Formula & Space group & Case & Method & Remark & Result \\
\hline
AgBiOSe & P4/nmm & - & ML-r2SCAN+rVV10 & - & estimated electronic band gap 0.78 eV \\
Be4B on Ga2AsSb(001) & - & - & ML-r2SCAN with HSE06 band edges & this method failed a lab check & electron injection barrier 0.01 eV \\
AgLaO & #166 & - & ML-r²SCAN & - & elastic shear modulus 23.8 GPa \\
ordered Rb$_{0.5}$Li$_{0.5}$LuO$_{2}$ & #63 & - & ML-r²SCAN & - & CBM effective mass 0.70 m_0 \\
AlCuS$_{4}$Zn$_{2}$ & #121 & substitutional Sm on the Cu site & ML-HSE & further charges may be stable; 4f levels left out & E(-/0) - E$_{VBM}$ 2.97 eV \\
AgCaInP$_{2}$ & #119 & - & ML-HSEsol & - & estimated electronic band gap 0.56 eV \\
nickel (001) on Zr-terminated zirconium diboride (0001) & - & - & ML-r2SCAN+rVV10 & this method failed a lab check & ideal work of separation (W$_{sep}$) 5.24 J/m2 \\
K2Na12Pu3Np9SiS28 & R-3m & - & ML-HSE & - & electronic dielectric constant 5.59 \\
Ca$_{6}$S$_{2}$SeTe$_{3}$ & #8 & - & ML-r2SCAN+rVV10 & without LO-TO splitting & maximum zone-center phonon frequency (no LO-TO splitting) 258 cm⁻¹ \\
AgAl$_{3}$P$_{2}$Te$_{2}$ & #115 & - & ML-GW (G₀W₀@r2SCAN) & - & estimated electronic band gap 1.65 eV \\
Ag$_{3}$AlSn$_{4}$Sr$_{2}$ & #115 & - & ML-r²SCAN & - & elastic shear modulus 20.3 GPa \\
O$_{14}$Sb$_{5}$Sc & #2 & - & ML-DD-RSH-CAM with spin-orbit coupling & - & estimated electronic band gap 4.46 eV \\